Surrogate-model predictions

A Br-for-O substitution paired with a Se-for-O substitution (BrO–SeO) in monoclinic HfO2 [P21/c] was studied in ML-HSE06, where its association energy for EF at the CBM (isolated defects minus complex) equals 0.69 eV.
Within ML-HSE06, vacancy-mediated N diffusion on the Si sublattice in 3C-CSi (neutral) is found to have a migration barrier of 6.79 eV.